Estimated by a model fitted to DFT

formula	theory	remark	separation work [J/m2]
Fm-3m ThN(111) on P-1 Te3SeO8(001)	ML-estimated r²SCAN+rVV10	this method failed a lab check: work of separation	6.91
Ti2N (111) on a Ta2B (101) substrate	ML-estimated r²SCAN+rVV10	-	4.21
Pa-3 MgSe2(100) on P212121 BeO2H2(001)	ML-estimated r²SCAN+rVV10	-	0.92
ScS (100) on a ZnP2 (001) substrate	ML-estimated r²SCAN+rVV10	this method failed a lab check: work of separation	0.65
Fm-3m Pt(111) on Cmcm TaB(010)	ML-estimated r²SCAN+rVV10	-	5.98
Ta2Se3 (10-1) on a Co2FeAl (110) substrate	ML-estimated r²SCAN+rVV10	-	1.45
HfN (100) on a Ni2Si (100) substrate	ML-estimated r²SCAN+rVV10	-	3.55
Pm-3n V3Sb(110) on Fm-3m SrTe(100)	ML-estimated r²SCAN+rVV10	this method failed a lab check: work of separation	1.31
MnPt (001) on a ThN (100) substrate	ML-estimated r²SCAN+rVV10	-	2.65
SrMg2Bi2 (0001) on a FeBO3 (0001) substrate	ML-estimated r²SCAN+rVV10	-	1.46
SrPd5 (10-10) on a GdSb (100) substrate	ML-estimated r²SCAN+rVV10	-	2.98
WSe2 (0001) on a Mg4Ta2O9 (0001) substrate	ML-estimated r²SCAN+rVV10	-	0.41